Estimates, from a fitted model

Columns: ML-estimated thermal conductivity κ [W/(m K)]; ML-estimated Young's modulus [GPa]; ML-estimated formation enthalpy [eV per atom]; ML-estimated linear thermal expansion coefficient [10⁻⁶/K]
GdO3 [P63/m] = 2.82 123 -2.46 14.1
CuCo0.32Sn1.68S4 = 1.14 73 -0.51 11.8
Dy3SbO7 = 1.73 220 -3.29 8.5
FeCuSBr2 = 2.63 36.6 -0.59 16.8
Zn1.99Co0.01GeO4 [No. 122] = 7.3 95 -1.92 2.0
AuGe3 = 19.2 76 0.04 13.0
BaAu2.2Ge1.8 = 15.1 72 -0.50 17.4
Tl8SiS6 = 0.459 22.1 -0.45 22.4